ML estimates for materials that may not exist (not first-principles results):

CaB4S7 (Pmn21), substitutional silicon impurity at the boron site (Si_B), in the growth environment that most promotes this defect
functional: ML-r2SCAN with HSE06 band edges
remark: further charges may be stable
formation energy with Fermi level at valence band top (charge -1): 5.10 eV

barium fluorosilicate (R-3m), substitutional oxygen impurity at the fluorine site (O_F), in the growth environment that most promotes this defect
functional: ML-r2SCAN with HSE06 band edges
remark: further charges may be stable
formation energy with Fermi level at valence band top (charge -1): 6.35 eV

Ge3TeSe2 (P3m1), substitutional boron impurity at the germanium site (B_Ge), in the growth environment that most promotes this defect
functional: ML-r2SCAN+rVV10 with HSE06 band edges
remark: further charges may be stable
formation energy with Fermi level at valence band top (charge -1): 1.63 eV

AuGeAs (C2), substitutional carbon impurity at the arsenic site (C_As), in the growth environment that most promotes this defect
functional: ML-r2SCAN with HSE06 band edges
remark: further charges may be stable
formation energy with Fermi level at valence band top (charge -1): 3.32 eV

Be2Sn2AsP3 (C2), substitutional aluminum impurity at the tin site (Al_Sn), in the growth environment that most promotes this defect
functional: ML-r2SCAN with HSE06 band edges
remark: further charges may be stable
formation energy with Fermi level at valence band top (charge -1): 0.89 eV

Cu6Zn3As4S12 (R3), substitutional magnesium impurity at the zinc site (Mg_Zn), in the growth environment that most promotes this defect
functional: ML-r2SCAN with HSE06 band edges
remark: further charges may be stable
formation energy with Fermi level at valence band top (charge -1): 1.73 eV

molybdenum diselenide (P63/mmc), substitutional nitrogen impurity at the selenium site (N_Se), in the growth environment that most promotes this defect
functional: ML-r2SCAN+rVV10 with HSE06 band edges
remark: further charges may be stable
formation energy with Fermi level at valence band top (charge -1): 1.84 eV

calcium selenogallate (Fddd), substitutional bismuth impurity at the selenium site (Bi_Se), in the growth environment that most promotes this defect
functional: ML-r2SCAN with HSE06 band edges
remark: further charges may be stable
formation energy with Fermi level at valence band top (charge -1): 3.48 eV

Cd2Ge2As3P (C2), Ni on Ge's site, in the growth that favours it most
functional: ML-r2SCAN+rVV10 with HSE06 band edges
remark: further charges may be stable
formation energy with Fermi level at valence band top (charge -1): 2.25 eV

Cd6Sb2Te3Se6 (P21/c), interstitial hydrogen atom (H_i), in the growth environment that most promotes this defect
functional: ML-r2SCAN+rVV10 with HSE06 band edges
remark: further charges may be stable
formation energy with Fermi level at valence band top (charge -1): 2.60 eV

Cu2CdGeTeSe3 (Cm), germanium vacancy defect (Vac_Ge), in the growth environment that most promotes this defect
functional: ML-r2SCAN+rVV10 with HSE06 band edges
remark: further charges may be stable
formation energy with Fermi level at valence band top (charge -1): 3.34 eV

ordered Mg0.2Cd0.8Se (Aem2), magnesium vacancy defect (Vac_Mg), in the growth environment that most promotes this defect
functional: ML-r2SCAN+rVV10 with HSE06 band edges
remark: further charges may be stable
formation energy with Fermi level at valence band top (charge -1): 2.73 eV